Machine-learned estimates follow: all values approximate what the named method would give, and none is a calculation or measurement. Some random noise has been added.

Applied to the Bi-on-Ge substitution immediately neighbouring interstitial Nb in Ge (Fd-3m), surrogate HSE06 gives the binding energy (energy released when two neutral defects form a neutral pair) as 0.2 eV.
Density functional theory with surrogate HSE06 puts the capture energy (drop in energy on adding one neutral interstitial to the neutral cluster) for interstitial Cr attached to the Sb3V complex in germanium at about 1.8 eV.
Method: surrogate HSE06; property: pairing energy (isolated neutral defects minus neutral pair, positive if bound); structure: a single Zn interstitial and one vanadium atom in an interstitial position on neighbouring sites in Si; value: 0.6 eV.
[surrogate HSE06] The defect-pair binding energy (all species neutral, positive for attraction) for substitutional In on the Si site in the first coordination shell of a single Hf interstitial in SiGe, ordered as zinc blende (the real alloy is random) is 1.61 eV.
In the case of La at a site normally held by Ge immediately neighbouring Mg occupying one Ge site in SiGe (F-43m), the association energy (energy released on pairing, with all species neutral) from surrogate HSE06 is 1.65 eV.
Modelling the first-neighbour pair formed by the C_Ge substitutional defect and the Co_Si substitutional defect in SiGe, ordered as zinc blende (the real alloy is random) with surrogate HSE06, one finds that the binding energy (cost of moving the two defects far apart, all species neutral) is 0.39 eV.
Within the surrogate HSE06 approximation, the binding energy (cost of moving the two defects far apart, all species neutral) for germanium with a substitutional Zr atom sitting right next to an extra Hf atom between lattice sites takes the value about 1.8 eV.
In this work, the binding energy (separated minus paired, all defects neutral) for the 1NN complex of substitutional Br on the Ge site with Sn occupying one Si site in SiGe at the surrogate HSE06 level is 0.3 eV.
Here the neutral-pair binding energy (positive when the pair is more stable than its separate neutral parts) for interstitial Ni captured by the Si vacancy in SiGe is given by surrogate HSE06 as 2.96 eV.
Entry for the W-on-Ge substitution adjacent to W on the Si sublattice in SiGe, ordered as zinc blende (the real alloy is random): surrogate HSE06 neutral binding energy (referenced to the two isolated neutral defects, positive if pairing is favoured) = about 1.7 eV.
With surrogate HSE06, the defect-defect binding energy for the nearest-neighbour pair of a single Zr atom replacing Ge and one O atom in place of a host Si atom in SiGe, ordered as zinc blende (the real alloy is random) (remark: all defects neutral) is 3.0 eV.
